{"compound": "Ba2Ac2S5", "space_group": "Cmce, #64", "system": "platinum atom occupying a sulfur lattice site (PtS)", "method": "ML-HSE06", "remark": "further charges may be stable", "transition level above valence band (0/-1) [eV]": 1.76}
{"compound": "Cu2CdSiS4", "space_group": "Pmn2_1, #31", "system": "vacancy on the copper sublattice (VCu)", "method": "ML-r²SCAN with HSE06 band edges", "remark": "further charges may be stable", "transition level above valence band (0/-1) [eV]": 0.10}